{"formula": "K3NaP2O6H2", "sg": "#164", "xc": "ML-DFT-r2SCAN", "electronic permittivity": 2.35}
{"formula": "amorphous Zn69In20Al11 oxide", "xc": "ML-r2SCAN+rVV10", "remark": "a learned potential made the glass", "Young's modulus [GPa]": 98}
{"formula": "TiRhCuZn", "sg": "#216", "case": "(210)-oriented surface", "xc": "ML-DFT-r2SCAN", "work function [eV]": 4.18}
{"formula": "amorphous Hf0.9P0.1O2.05 on monolayer WSe2", "xc": "ML-r2SCAN with hybrid band edges", "remark": "a learned potential made the glass; this method failed a lab check", "electron barrier [eV]": 1.55}
{"formula": "amorphous Zn0.43In0.34Ga0.23O1.285", "xc": "ML-r2SCAN+rVV10", "remark": "a learned potential made the glass", "Young's modulus [GPa]": 101}
{"formula": "ZnFeON", "sg": "#156", "xc": "ML-DFT-HSE06", "predicted band gap [eV]": 2.58}
{"formula": "Sc5Si3 on ZnSe(110)", "xc": "ML-r2SCAN with HSE06 band edges", "remark": "this method failed a lab check", "electron barrier [eV]": 0.41}
{"formula": "amorphous Sb56Hf44 oxide", "xc": "ML-r2SCAN+rVV10", "remark": "a learned potential made the glass", "density [g/cm³]": 7.16}
{"formula": "HfAs2", "sg": "I4/mcm", "xc": "ML-DFT-r2SCAN", "formation energy [eV per atom]": -0.81}
{"formula": "amorphous In0.83Sn0.1Ga0.07O1.55", "xc": "ML-r2SCAN+rVV10", "remark": "a learned potential made the glass", "Young's modulus [GPa]": 111}
{"formula": "Hf3WC4", "sg": "#65", "case": "(100)-oriented surface", "xc": "ML-DFT-r2SCAN", "work function [eV]": 3.44}
{"formula": "Fr2Ca3(SO4)4", "sg": "P21/c", "xc": "ML-DFT-r2SCAN", "hole mass [m_e]": 23.5}